Output of a DFT surrogate for possibly hypothetical materials (not simulated directly).

nickel manganese fluoride NiMnF8 (space group P-421m, #113), interstitial nickel (Ni_i) diffusion, ion charge: 2, path: the easiest | ML-r2SCAN+rVV10 on a learned potential's paths | diffusion barrier 1.06 eV
yttrium zinc gold silicide YZnAuSi2 (space group I-4m2, #119), interstitial silicon (Si_i) diffusion, path: the easiest | ML-r2SCAN on a learned potential's paths | diffusion barrier 0.44 eV
Li2WO4(II), V_Li migration, ion charge: 3, path: the easiest | ML-r2SCAN on a learned potential's paths | diffusion barrier 0.57 eV
nickel lead selenide Ni3Pb2Se2 (space group R-3m, #166), V_Se migration, path: the easiest | ML-r2SCAN on a learned potential's paths | diffusion barrier 1.68 eV
titanium telluride Ti3Te4 (space group C2/c, #15), interstitial tellurium (Te_i) diffusion, path: the easiest | ML-r2SCAN on a learned potential's paths | diffusion barrier 0.22 eV
radium molybdenum oxide Ra3Mo2O9 (space group R-3c, #167), V_Mo migration, ion charge: 3, path: the easiest | ML-HSE06 on a learned potential's paths | diffusion barrier 1.89 eV
CaYAl6 intermetallic (space group Pc, #7), V_Al migration, path: the easiest | ML-r2SCAN on a learned potential's paths | diffusion barrier 0.50 eV
actinium titanium oxide Ac2Ti2O7 (space group Fd-3m, #227), V_O migration, ion charge: -2, path: the easiest | ML-r2SCAN on a learned potential's paths | diffusion barrier 0.40 eV
FeAl (space group Pnma), Al migration by the vacancy mechanism, path: the easiest | ML-r2SCAN on a learned potential's paths | diffusion barrier 0.47 eV
ScRu2Ge2 (space group I4/mmm), Ge migration by the interstitial mechanism, path: the easiest | ML-r2SCAN on a learned potential's paths | diffusion barrier 0.76 eV
lanthanum germanide La5Ge6 (space group Cmmm, #65), V_Ge migration, path: the easiest | ML-r2SCAN on a learned potential's paths | diffusion barrier 0.80 eV
magnesium zirconium oxide MgZrO3 (space group P-1, #2), interstitial magnesium (Mg_i) diffusion, ion charge: 2, path: the easiest | ML-HSE06 on a learned potential's paths | diffusion barrier 1.31 eV
Ca7MgSc4U4O24 (space group P-1, #2), V_Sc migration, ion charge: 2, path: the easiest | ML-r2SCAN+U on a learned potential's paths | diffusion barrier 3.03 eV
Y5CuS4 (space group C2/m), S migration by the interstitial mechanism, path: the easiest | ML-r2SCAN on a learned potential's paths | diffusion barrier 1.26 eV
yttrium nickel gallium sulfide Y3NiGaS7 (space group P63, #173), V_Ni migration, ion charge: 2, path: the easiest | ML-HSE06 on a learned potential's paths | diffusion barrier 0.99 eV
Y4CTe3 (space group Cmmm, #65), V_C migration, path: the easiest | ML-r2SCAN on a learned potential's paths | diffusion barrier 2.60 eV
GeAsSe (space group Pnna, #52), V_As migration, ion charge: 2, path: the easiest | ML-r2SCAN+rVV10 on a learned potential's paths | diffusion barrier 0.97 eV
Y5Bi2Sb3C6 (space group Pnma, #62), V_C migration, path: the easiest | ML-r2SCAN on a learned potential's paths | diffusion barrier 1.82 eV
strontium scandium sulfide SrSc12S19 (space group P63/mmc, #194), V_S migration, ion charge: -2, path: the easiest | ML-HSE06 on a learned potential's paths | diffusion barrier 1.40 eV
Sc9Ti2Co2P12 (space group Amm2), Sc migration by the interstitial mechanism, path: the easiest | ML-r2SCAN on a learned potential's paths | diffusion barrier 1.43 eV
NaHSO4 (space group P21/m), O migration by the vacancy mechanism, charge: -2, path: the easiest | ML-r2SCAN on a learned potential's paths | diffusion barrier 0.54 eV
Mo3Mn intermetallic (space group P4/mmm, #123), interstitial molybdenum (Mo_i) diffusion, path: the easiest | ML-r2SCAN on a learned potential's paths | diffusion barrier 0.34 eV
YTiSi2O7 (space group C2, #5), V_Si migration, ion charge: 3, path: the easiest | ML-r2SCAN on a learned potential's paths | diffusion barrier 2.46 eV
FeIn(BO3)2 (space group R-3, #148), V_In migration, ion charge: 2, path: the easiest | ML-HSE06 on a learned potential's paths | diffusion barrier 2.73 eV
CsSmCdSe3 (space group P-1), Se migration by the vacancy mechanism, charge: -2, path: the easiest | ML-r2SCAN on a learned potential's paths | diffusion barrier 0.96 eV
calcium titanium oxide CaTiO3 (space group Pnma, #62), V_Ca migration, ion charge: 2, path: the easiest | ML-HSE06 on a learned potential's paths | diffusion barrier 2.87 eV
PtGa4 (space group Im-3m), Ga migration by the interstitial mechanism, path: the easiest | ML-r2SCAN on a learned potential's paths | diffusion barrier 0.35 eV
Mo (space group Im-3m), Mo migration by the vacancy mechanism, path: the easiest | ML-r2SCAN on a learned potential's paths | diffusion barrier 1.42 eV
MgCl2·4H2O (space group Pbcn, #60), V_O migration, ion charge: -2, path: the easiest | ML-HSE06 on a learned potential's paths | diffusion barrier 0.62 eV
Sc3InO2 (space group Pmmn), O migration by the vacancy mechanism, path: the easiest | ML-r2SCAN on a learned potential's paths | diffusion barrier 2.25 eV
Ge2S3 (space group Pnma, #62), V_S migration, ion charge: -2, path: the easiest | ML-r2SCAN+rVV10 on a learned potential's paths | diffusion barrier 0.77 eV
FePt3 intermetallic (space group Pm-3m, #221), V_Pt migration, path: the easiest | ML-r2SCAN on a learned potential's paths | diffusion barrier 1.51 eV